Estimates, from a fitted model

Q: What is the ML-estimated highest Γ-point phonon frequency of CoTa1.36Nb0.64O6?
A: 912 cm⁻¹.
Moreover, MnGe3As has an ML-estimated thermal conductivity of 11.8 W/mK.
The ML-estimated coefficient of thermal conductivity of the rubidium yttrium lutetium fluoride RbY₀.₂₈Lu₀.₇₂F₄ equals 1.74 W/(m K).
-- ML-estimated Debye temperature θ_D of Ba0.42Sn0.6Ni4Sb11.4 (Im-3) is 264 K